Surrogate-model predictions for possibly hypothetical materials:

When BaAl2O4 [P-31m] is calculated with ML-r2SCAN, quasi-harmonic to first order, the direction-averaged linear expansion coefficient αL(300 K) computed with the r2SCAN functional is 6 ppm/°C.
We ran ML-DFT (r2SCAN) on the TiNi2Ga/6H-SiC(0001) metal-semiconductor junction and found that its interface energy per unit area is 1.7 J/m2.